Estimates for ideal, clean interfaces

| Formula | Functional | Remark | Work of separation W$_{sep}$ [J/m²] |
|---|---|---|---|
| TiB$_{2}$ (10$\bar{1}$1) (P6/mmm) covered by PtGe (101) (Pnma) | ML-r2SCAN+rVV10 | - | 2.9 |
| ZrMo$_{2}$O$_{8}$ (20$\bar{1}$) (C2/c) covered by MgBe$_{2}$N$_{2}$ (0001) (P$\bar{3}$m1) | ML-r2SCAN+rVV10 | - | 0.76 |
| TiTc (110) (Pm$\bar{3}$m) covered by V$_{8}$N (100) (P4$_{2}$/mnm) | ML-r2SCAN+rVV10 | - | 6.12 |
| Hf$_{3}$Si$_{2}$ (100) (P4/mbm) covered by Pd$_{20}$Te$_{7}$ (11$\bar{2}$0) (R$\bar{3}$) | ML-r2SCAN+rVV10 | - | 4.15 |
| P6/mmm BaAg5(11-21) on Pm-3m ErMg(110) | ML-r2SCAN+rVV10 | - | 1.94 |
| Hf$_{2}$Ge (211) (I4/mcm) covered by YPd$_{3}$ (100) (Pm$\bar{3}$m) | ML-r2SCAN+rVV10 | - | 3.95 |
| Gd$_{3}$NbO$_{7}$ (010) (Cmcm) covered by In$_{2}$S$_{3}$ (001) (I4$_{1}$/amd) | ML-r2SCAN+rVV10 | - | 0.85 |
| interface between RuAl (110) and fluorite-structured CeO$_{2}$ (111) | ML-r2SCAN+rVV10 | this method failed a lab check: a work of adhesion's change between two substrates | 2.02 |
| YAg (110) (Pm$\bar{3}$m) covered by Pt (110) (Fm$\bar{3}$m) | ML-r2SCAN+rVV10 | - | 4.58 |
| interface between Hf (0001) and La-ended X1 oxyorthosilicate-structured La$_{2}$SiO$_{5}$ (010) | ML-r2SCAN+rVV10 | this method failed a lab check: a work of adhesion's change between two substrates | 1.86 |
| Pt(001) on ZrO2(210) (polar orthorhombic hafnia structure) | ML-r2SCAN+rVV10 | this method failed a lab check: a work of adhesion's change between two substrates | 1.73 |
| BiOI (001) (P4/nmm) covered by KHoS$_{2}$ (0001) (R$\bar{3}$m) | ML-r2SCAN+rVV10 | - | 0.24 |
| YPtSb (100) (F$\bar{4}$3m) covered by Fe (100) (Im$\bar{3}$m) | ML-r2SCAN+rVV10 | this method failed a lab check: work of separation | 2.13 |
| Ba$_{2}$ZrS$_{4}$ (001) (I4/mmm) covered by Co (110) (Fm$\bar{3}$m) | ML-r2SCAN+rVV10 | this method failed a lab check: work of separation | 1.26 |
| Bi$_{2}$Se$_{3}$ (0001) (R$\bar{3}$m) covered by HfB$_{2}$ (0001) (P6/mmm) | ML-r2SCAN+rVV10 | this method failed a lab check: work of separation | 3 |
| Fe$_{3}$Al (110) (Fm$\bar{3}$m) covered by NbSe$_{2}$ (0001) (P6$_{3}$/mmc) | ML-r2SCAN+rVV10 | - | 1.85 |